Estimated by a model fitted to DFT

- Fm-3m ThO2(111) on P4/nmm PbClF(001): estimated r2SCAN+rVV10 work of interfacial separation 0.37 J m-2